Estimated by a model fitted to DFT

{"compound": "tetragonal Sr3SiO5(100)/monoclinic Ag2ZnSiO4(010)", "method": "ML-predicted r2SCAN+rVV10", "work of separation (WoS) [J/m²]": 1.25}
{"compound": "orthorhombic antiperovskite Sr3SiO(010)/monoclinic TaON(100)", "method": "ML-predicted r2SCAN+rVV10", "work of separation (WoS) [J/m²]": 1.99}
{"compound": "monoclinic LaVO4(001)/cubic InSb(110)", "method": "ML-predicted r2SCAN+rVV10", "work of separation (WoS) [J/m²]": 0.5}
{"compound": "P63/mcm Zr5Al3C(10-11) on I4/mcm CoSn2(101)", "method": "ML-predicted r2SCAN+rVV10", "work of separation (WoS) [J/m²]": 2.7}